At the ML-r²SCAN+rVV10 level, amorphous SiZrBOxNy (Si:Zr:B = 77:13:10, O:N = 84:16) (remark: a learned potential made the glass) shows a formation energy of -2.64 eV/atom.